ML-r2SCAN+rVV10, quasi-harmonic to first order gives tetragonal Hf2Co2AlSb (#122) a mean linear thermal expansion coefficient at 300 K from r2SCAN of 7.4 10⁻⁶/K.